Surrogate-model predictions

Task: estimate the ML-predicted r2SCAN meta-GGA result for interstitial Sn diffusion in orthorhombic disilicon dinitride oxide (q = 0).
Answer: migration barrier 0.89 eV